Calculated results with some random noise added

approximate HSE06 run on Si, bismuth–nitrogen defect pair (Bi_Si–N_i) finished: association energy for (Bi_Si-N_i)⁺ from Bi_Si⁺ + N_i⁰ (> 0 is attractive) = 0.04 eV
approximate HSE06 run on GaN, fluorine–manganese defect pair (FN–MnGa) finished: association energy for (F_N-Mn_Ga)²⁺ from F_N²⁺ + Mn_Ga⁰ (> 0 is attractive) = 0.33 eV